Approximate values from a learned model for real and hypothetical materials:

[ML-r2SCAN] H solute in Ta at 800 K: Gibbs energy of GB segregation = -0.59 eV
[ML-r2SCAN] Sn in W at 800 K: Gibbs energy of GB segregation = -1.52 eV
[ML-r2SCAN] O solute in Ti at 900 K: Gibbs energy of GB segregation = -0.07 eV
[ML-r2SCAN] Pd in W at 800 K: Gibbs energy of GB segregation = -1.48 eV
[ML-r2SCAN] Ru solute in Mo at 750 K: Gibbs energy of GB segregation = -0.93 eV
[ML-r2SCAN] Sn solute in Ag at 700 K: Gibbs energy of GB segregation = -0.14 eV
[ML-r2SCAN] I solute in Rh at 600 K: Gibbs energy of GB segregation = -1.32 eV
[ML-r2SCAN] I solute in Ir at 900 K: Gibbs energy of GB segregation = -1.75 eV
[ML-r2SCAN] Co solute in Pt at 800 K: Gibbs energy of GB segregation = 0.05 eV
[ML-r2SCAN] Cr solute in Ti at 650 K: Gibbs energy of GB segregation = -0.19 eV
[ML-r2SCAN] Rh solute in Mo at 900 K: Gibbs energy of GB segregation = -1.21 eV
[ML-r2SCAN] I solute in Al at 450 K: Gibbs energy of GB segregation = -1.81 eV
[ML-r2SCAN] Sc in hcp Co at 450 K: Gibbs energy of GB segregation = -0.74 eV
[ML-r2SCAN] S solute in Cu at 750 K: Gibbs energy of GB segregation = -0.95 eV
[ML-r2SCAN] Cl solute in Al at 600 K: Gibbs energy of GB segregation = -1.41 eV
[ML-r2SCAN] Ca in an hcp Co matrix (T = 750 K): Gibbs energy of GB segregation = -1.35 eV
[ML-r2SCAN] V in Ir at 650 K: Gibbs energy of GB segregation = -0.14 eV
[ML-r2SCAN] Sr solute in Pt at 900 K: Gibbs energy of GB segregation = -1.44 eV
[ML-r2SCAN] C in Al at 800 K: Gibbs energy of GB segregation = -0.45 eV
[ML-r2SCAN] Zr solute in Al at 650 K: Gibbs energy of GB segregation = -0.43 eV
[ML-r2SCAN] Pd in hcp Co at 850 K: Gibbs energy of GB segregation = -0.26 eV
[ML-r2SCAN] K solute in Co at 650 K: Gibbs energy of GB segregation = -1.87 eV
[ML-r2SCAN] Sb in Ag at 500 K: Gibbs energy of GB segregation = -0.18 eV
[ML-r2SCAN] Hf solute in Ni at 500 K: Gibbs energy of GB segregation = -0.90 eV